Surrogate-model predictions for materials that may not exist (not simulated directly).

ML-r²SCAN with HSE06 band edges predicts that the Nb(Ti) defect in sphene (TiCaSiO5) in C2/c (remark: further charges may be stable) has a donor ionization energy (+/0) of 0.81 eV.
ML-HSE06 hybrid DFT predicts that the Cd(Ag) defect in SnCdCuAgSe4 in I-4 (remark: further charges may be stable) has a donor ionization energy (+/0) of 0.00 eV.
ML-DD-RSH-CAM gives the Ca(K) defect in AgK2Sb in Cmcm (remark: further charges may be stable) a donor ionization energy (+/0) of 0.09 eV.
ML-HSE06 hybrid DFT predicts that the Zn(Bi) defect in Bi2O3 in Pccn (remark: further charges may be stable) has a donor ionization energy (+/0) of 2.67 eV.
ML-r²SCAN with HSE06 band edges gives the Al(Mg) defect in TaMgNdSrO6 in Pc (remark: further charges may be stable; 4f levels left out) a donor ionization energy (+/0) of 0.66 eV.
ML-r²SCAN with HSE06 band edges gives Ag on Al's site in AlN in P42/mnm (remark: further charges may be stable) a donor ionization energy (+/0) of 4.33 eV.
ML-HSE06 hybrid DFT predicts that the Al(Mg) defect in SnMgSbP in Cc (remark: further charges may be stable) has a donor ionization energy (+/0) of 0.00 eV.
ML-DD-RSH-CAM predicts that N on O's site in CaMgSi2O6 in C2/c (remark: further charges may be stable) has a donor ionization energy (+/0) of 6.16 eV.
ML-HSE06 hybrid DFT predicts that In on Cd's site in Ag2CdGeTe2Se2 in C2 (remark: further charges may be stable) has a donor ionization energy (+/0) of 0.00 eV.
ML-HSE06 hybrid DFT predicts that the La(Ba) defect in ZnBaO2 in Pna21 (remark: further charges may be stable) has a donor ionization energy (+/0) of 0.02 eV.
ML-r²SCAN with HSE06 band edges predicts that the Si(Al) defect in AlScP2 in P-4m2 (remark: further charges may be stable) has a donor ionization energy (+/0) of 0.07 eV.
ML-HSE06 hybrid DFT gives the Br(F) defect in trigonal K2GeF6 (remark: further charges may be stable) a donor ionization energy (+/0) of 6.57 eV.
ML-r²SCAN+rVV10 with HSE06 band edges predicts that Se on P's site in ZnP10 in P-1 (remark: further charges may be stable) has a donor ionization energy (+/0) of 0.37 eV.
ML-HSE06 hybrid DFT gives the Sb(Ga) defect in GaBa2SbO6 in I4/m (remark: further charges may be stable) a donor ionization energy (+/0) of 0.07 eV.
ML-DD-RSH-CAM predicts that the Ca(Rb) defect in Rb6Cs2Se3S in C2/c (remark: further charges may be stable) has a donor ionization energy (+/0) of 0.37 eV.
ML-HSE06 hybrid DFT predicts that the O(i) defect in InGa7O12 in P-1 (remark: further charges may be stable) has a donor ionization energy (+/0) of 2.75 eV.
ML-HSE06 hybrid DFT predicts that the N(O) defect in O3-VNaO2 (remark: further charges may be stable) has a donor ionization energy (+/0) of 2.51 eV.
ML-r²SCAN+rVV10 with HSE06 band edges predicts that As vacancy in In3GaAs4 in P-43m (remark: further charges may be stable) has a donor ionization energy (+/0) of 0.01 eV.
ML-HSE06 hybrid DFT gives the Cu(Zn) defect in ZnCdHg2S4 in I-42m (remark: further charges may be stable) a donor ionization energy (+/0) of 1.10 eV.
ML-r²SCAN with HSE06 band edges gives F on S's site in AgZn3InS5 in P1 (remark: further charges may be stable) a donor ionization energy (+/0) of 0.39 eV.
ML-r²SCAN with HSE06 band edges gives Nd on Au's site in ErAuS2 in Pnma (remark: further charges may be stable; 4f levels left out) a donor ionization energy (+/0) of 0.56 eV.
ML-HSE06 hybrid DFT predicts that the As(C) defect in antifluorite Be2C (remark: further charges may be stable) has a donor ionization energy (+/0) of 0.00 eV.
ML-DD-RSH-CAM predicts that interstitial H in InGaN2 in Pmc21 (remark: further charges may be stable) has a donor ionization energy (+/0) of 0.00 eV.
ML-DD-RSH-CAM predicts that the Mo(Mg) defect in AlMg2AgS4 in I-42m (remark: further charges may be stable) has a donor ionization energy (+/0) of 2.23 eV.